crystal & symmetry & functional & reflectance (dip in reflectance) [%] \\
\hline
tetragonal TaInMg$_{5}$ & P4/mmm & ML-r2SCAN meta-GGA & 50 \\